Surrogate-model predictions

P63/mcm Zr5Al3C(0001) on P63/mcm Zr5Si3(0001)
functional: ML-predicted r2SCAN+rVV10
work of separation: 4.1 J/m²

CuAu(101)/molybdenum disilicide-type WSi2(001)
functional: ML-predicted r2SCAN+rVV10
remark: this method has passed no lab check, and failed one on pairs that react
work of separation: 2.78 J/m²

LuIr2(111) on top of hexagonal MoTe2(0001)
functional: ML-predicted r2SCAN+rVV10
remark: this method failed a lab check: work of separation
work of separation: 1.43 J/m²

SrMg(100) on top of MoSi2(101)
functional: ML-predicted r2SCAN+rVV10
work of separation: 2.55 J/m²

Nb2C(201) on top of CuGaS2(101)
functional: ML-predicted r2SCAN+rVV10
remark: this method failed a lab check: work of separation
work of separation: 2.28 J/m²

CuAu3(100) on top of Ti5Te4(110)
functional: ML-predicted r2SCAN+rVV10
work of separation: 1.4 J/m²

Fm-3m Cu(100) on P63mc PbI2(0001) [4H polytype]
functional: ML-predicted r2SCAN+rVV10
remark: this method failed a lab check: work of separation
work of separation: 0.44 J/m²

Ti2GaC(0001) on top of Ti2O(0001)
functional: ML-predicted r2SCAN+rVV10
work of separation: 4.71 J/m²

Fm-3m Cu(110) on Pnma PtGe(001)
functional: ML-predicted r2SCAN+rVV10
work of separation: 2.68 J/m²

YB6(110) on top of KYS2(10-14)
functional: ML-predicted r2SCAN+rVV10
remark: this method failed a lab check: work of separation
work of separation: 1.19 J/m²

P21/m HfTe3(001) on Fm-3m HfN(100)
functional: ML-predicted r2SCAN+rVV10
work of separation: 1.42 J/m²

TiRu(111) on top of Cu3Sn(021)
functional: ML-predicted r2SCAN+rVV10
work of separation: 3.72 J/m²

HfSe2(0001) on top of Ca2Pt3O8(0001)
functional: ML-predicted r2SCAN+rVV10
work of separation: 0.55 J/m²

Li(100) on top of Ta2Te3(20-1)
functional: ML-predicted r2SCAN+rVV10
work of separation: 1.38 J/m²

NiSi(001) on top of BeF2(10-10)
functional: ML-predicted r2SCAN+rVV10
remark: this method failed a lab check: work of separation
work of separation: 0.56 J/m²

Cr2AlC(0001) on top of In(101)
functional: ML-predicted r2SCAN+rVV10
work of separation: 3.02 J/m²

Cmcm ScGe(001) on P63/mmc Cd(0001)
functional: ML-predicted r2SCAN+rVV10
work of separation: 1.29 J/m²

Immm Na2PtO2(001) on Fm-3m KCl(110)
functional: ML-predicted r2SCAN+rVV10
work of separation: 0.48 J/m²

Ru(10-11) on top of cubic GeTe(111)
functional: ML-predicted r2SCAN+rVV10
remark: this method failed a lab check: work of separation
work of separation: 2.78 J/m²

Na(100) on top of Ba2MgWO6(100)
functional: ML-predicted r2SCAN+rVV10
remark: this method failed a lab check: work of separation
work of separation: 1.35 J/m²

Po(100) on top of W2C(111)
functional: ML-predicted r2SCAN+rVV10
work of separation: 2.28 J/m²

Ti5Al2C3(0001) on top of V3B4(001)
functional: ML-predicted r2SCAN+rVV10
work of separation: 4.34 J/m²

MgCu2(110) on top of Mg2V2O7(010)
functional: ML-predicted r2SCAN+rVV10
remark: this method failed a lab check: work of separation
work of separation: 1.16 J/m²

ZnSb2O6(100) on top of BaNiO3(11-20)
functional: ML-predicted r2SCAN+rVV10
work of separation: 1.02 J/m²

Li(100) on top of ScAlN2(110) [wurtzite (10-10)]
functional: ML-predicted r2SCAN+rVV10
remark: this method failed a lab check: work of separation
work of separation: 1.44 J/m²

Ta(100) on top of TiSi2(010) (Cmcm)
functional: ML-predicted r2SCAN+rVV10
work of separation: 4.49 J/m²

Lu(10-11) on top of Mg(0001)
functional: ML-predicted r2SCAN+rVV10
work of separation: 1.85 J/m²

TbTe(100) on top of Tm2O2S(0001)
functional: ML-predicted r2SCAN+rVV10
remark: this method failed a lab check: work of separation
work of separation: 1.1 J/m²

Ba3P2O8(0001) on top of BiTaO4(010)
functional: ML-predicted r2SCAN+rVV10
work of separation: 0.72 J/m²

Al(100) on top of LaCuOS(101)
functional: ML-predicted r2SCAN+rVV10
remark: this method failed a lab check: work of separation
work of separation: 1.09 J/m²

TiAl(101) on top of Ni3C(01-12)
functional: ML-predicted r2SCAN+rVV10
work of separation: 4.49 J/m²

Fm-3m ZrC(100) on P63/mmc Tc(0001)
functional: ML-predicted r2SCAN+rVV10
work of separation: 3.39 J/m²